Formula, Symmetry, Method, Ionic permittivity
potassium heptafluoroprotactinate(V), C2/c, ML-r²SCAN, 7
Ag2ZnIn2S5, Cm, ML-r²SCAN, 3.3
Ag2MnThS4, Pmn21, ML-r2SCAN and PBEsol+U, 7
Ba2PdSe2S2, P-1, ML-r2SCAN and r2SCAN+rVV10, 8
HgZn7Te8, F-43m, ML-r2SCAN and r2SCAN+rVV10, 3.0
Ba3Al4O9, R-3, ML-r²SCAN, 8
Rb2PbSn2Se4, C2/m, ML-r2SCAN and r2SCAN+rVV10, 21
AlTe3As2PS3, P3m1, ML-r2SCAN and r2SCAN+rVV10, 17